Estimated by a model fitted to DFT

CdTe (space group F-43m), vacancy-mediated F diffusion, zinc-blende, on Te's site, paired with a vacancy of Te, charge +1; estimated HSE06; migration barrier: 1.68 eV
zinc-blende ZnSe, -1 state of Y on Zn moving with a neighbouring V_Zn; ML-r2SCAN; diffusion barrier: 1.66 eV
ZrO2 (space group P42/nmc), vacancy-mediated Cl diffusion, tetragonal, on O's site, paired with a vacancy of O, charge +1; ML-estimated r2SCAN; diffusion barrier: 2.57 eV
WS2 (space group P63/mmc), interstitial Ca atoms, q = +2, bulk 2H; surrogate r2SCAN; energy barrier for diffusion (excluding formation): 1.4 eV
Al2O3, I on O moving with a neighbouring V_O with charge +3, θ-phase; surrogate HSE06; kinetic barrier to long-range diffusion: 3.2 eV
WSe2, diffusing Ca interstitials, q = +2, bulk 2H; ML-predicted r2SCAN; rate-limiting migration barrier: 1.47 eV
Si, As(i) [0], diamond-cubic; estimated r2SCAN; rate-limiting migration barrier: 0.3 eV
cubic BN, interstitial Ge atom carrying total charge +1; ML-r2SCAN; migration barrier: 2.26 eV